compound  symmetry  system  theory  remark  result
Pt1 Se4 W1  R3m  temperature: 300  ML-r2SCAN+rVV10  -  mean lattice thermal conductivity with one isotope of each element at 300 K by the Boltzmann equation in r2SCAN 23.5 W/(m K)
Cs1 Ga1 P2  C2  substitutional oxygen on the phosphorus site, at the chemical potential limit most favorable to the defect  ML-r2SCAN with HSE06 band edges  further charges may be stable  formation energy with Fermi level in mid gap 1.86 eV
P-4m2 Si3Ge(112) [diamond structure (110)] on I-42d ZnSiAs2(110)  -  -  ML-r2SCAN+rVV10 with HSE06 band edges  -  valence offset (film less substrate) 0.28 eV
Cu(001) on LaScO3(100) (orthorhombic perovskite structure)  -  -  ML-r2SCAN+rVV10  this method failed a lab check  work of separation 1.28 J/m²
As4 Pt1 Si3  I-42m  -  ML-r2SCAN+rVV10  -  estimated band gap 0.07 eV
La2Hf2O7 (110)/Bi2Se3O10 (110) interface  -  -  ML-r2SCAN+rVV10 with HSE06 band edges  -  valence offset (film less substrate) 0.62 eV
calcium indium sulfide  R-3m  -  ML-HSE06+D3  -  energy of formation -1.15 eV per atom
W3Zr on amorphous SiO2  -  -  ML-r2SCAN  a learned potential made the glass  unrelaxed work of separation 2.41 J/m²